# Output of a DFT surrogate for possibly hypothetical materials (not calculations)

With ML-r2SCAN+rVV10, we obtain for Fm-3m Rb2TeCl6(100) on Cmc21 MoP2(111) (remark: this method failed a lab check) a work of separation of 0.25 J/m2.

Calculations on Mg10Zn15InAg2Pb9 [P3m1] with ML-r2SCAN meta-GGA yield a bulk modulus of 54 GPa.

With ML-r2SCAN meta-GGA, we obtain for Ag with La in solid solution (850 K) a Gibbs energy of GB segregation of -0.88 eV.

Calculations on silver hexafluorotitanate [P4$_2$/mnm] with ML-r2SCAN meta-GGA (remark: without LO-TO splitting) yield a highest phonon wavenumber at q = 0 (without LO–TO splitting) of 610 cm⁻¹.

With ML-r2SCAN meta-GGA, we obtain for AsBCa$_{16}$N$_{32}$Si$_{14}$ [P2] a bulk modulus of 145 GPa.

Calculations on an oxygen self-interstitial (O$_\text{i}$) in barium metasilicate [P-1] with ML-HSE06 hybrid DFT (remark: further charges may be stable) yield an ε(0/-) − E$_v$ of 2.63 eV.

Calculations on a neutral aluminum vacancy (V$_\text{Al}$) in Al$_2$RhZn [P-3m1] (Al-rich conditions) with ML-r2SCAN meta-GGA yield an E$_{form}$ of 1.69 eV.

With ML-r2SCAN meta-GGA, we obtain for H$_2$In$_3$Tc$_{10}$Ti$_{15}$ [P4/mbm] a bulk modulus of 171 GPa.

Calculations on an arsenic-on-oxygen substitution (As$_\text{O}$) in LiO$_2$Y [I4$_1$/amd] (optimal growth conditions for forming the defect) with ML-r2SCAN with HSE06 band edges (remark: further charges may be stable) yield a midgap formation energy of 3.40 eV.

Calculations on a neutral In vacancy in PdIn2 [Pa-3] (In-rich) with ML-r2SCAN meta-GGA yield an E$_{form}$ of 1.51 eV.

With ML-r2SCAN+rVV10, we obtain for monolayer h-BN on VN(100) a work per unit area to rigidly separate the interface of 0.41 J/m2.

With ML-r2SCAN meta-GGA, we obtain for C$_2$CuK$_2$LiO$_8$ [P1] a m$_h$* of 11.3 m₀.

Calculations on ditungsten nitride(0001) surface [P6$_3$/mmc] with ML-RPBE yield a C adsorption energy (RPBE) of 1.95 eV.

With ML-HSE06 hybrid DFT, we obtain for Se$_2$TeTi [Pmn2$_1$] a predicted energy band gap of 0.00 eV.

Calculations on Ge$_{14}$Si$_7$Te$_{79}$ glass with ML-r2SCAN+D3 (remark: a learned potential made the glass) yield an E$_{form}$ of 0.07 eV per atom.

With ML-r2SCAN meta-GGA, we obtain for Al$_2$InSnZn$_2$ [P4/mmm] a G of 13.6 GPa.

With ML-HSE06 hybrid DFT, we obtain for As$_{44}$Ge$_4$S$_{52}$ glass (remark: a learned potential made the glass) a predicted bandgap without tail states of 2.54 eV.

With ML-HSE06 hybrid DFT, we obtain for CaLaO$_4$Sc [P3m1] a G of 54 GPa.

Calculations on In0.4375Al0.5625As/Hg0.5Cd0.5Se on GaSb(001) with ML-HSE06 + spin-orbit coupling (remark: this method failed a lab check) yield a conduction band offset ΔE$_c$ (positive if lower in the first layer) of -0.94 eV.

With ML-r2SCAN meta-GGA, we obtain for AlBO$_5$Zr [Cc] a predicted energy band gap of 4.72 eV.

Calculations on Au$_2$BaO$_{12}$P$_2$Pt$_2$ [Pnma] (temperature: 300) with ML-r2SCAN meta-GGA yield a mean κ$_{lat}$ at room temperature with no phonon–isotope scattering (r2SCAN phonon BTE) of 4.1 W/m-K.

With an ML model of a learned potential, we obtain for Si$_{0.58}$Sr$_{0.27}$La$_{0.15}$O$_x$N$_y$ glass (N/(N+O) = 0.27) a density (d) of 3.85 g/cm3.

With ML-r2SCAN meta-GGA, we obtain for F$_{14}$Ge$_3$MgZn$_3$ [P-6] a high-frequency dielectric constant of 2.55.

Calculations on Al$_3$Ge$_2$Hf$_3$Ir(30-32) surface [P-62m] with ML-RPBE yield a H adsorption energy (RPBE) of -0.68 eV.